Learned estimates of DFT results (not first-principles results):

GeTa2O6 in C2/c by ML-DD-r2SCANH with spin-orbit coupling → estimated electronic band gap 3.85 eV